Estimated by a model fitted to DFT

Compound; Space group; System; Functional; Migration barrier [eV]
ZnS; F-43m; Ni interstitial with charge +2, zinc-blende; ML-estimated r2SCAN; 0.7